Properties predicted by machine learning for known or invented materials.

We ran ML-HSE06 + SOC on In0.0625Al0.9375N/Al0.5Ga0.5N on ZnO(0001) (remark: this method failed a lab check) and found that its VBO (In$_{0.0625}$Al$_{0.9375}$N relative to Al$_{0.5}$Ga$_{0.5}$N) is -0.21 eV.

When non-crystalline ZnSbS (atomic ratio Zn:Sb:S = 6:16:78) is calculated with ML-r2SCAN+rVV10 (remark: a learned potential made the glass), the E-modulus is 16.1 GPa.

We ran ML-r2SCAN+rVV10 on CsCeZnTe$_3$ in Cmcm and found that its estimated energy gap is 0.95 eV.

When La2Pd2Si3 in Cmcm is calculated with ML-r²SCAN, the formation energy per atom is -0.89 eV atom⁻¹.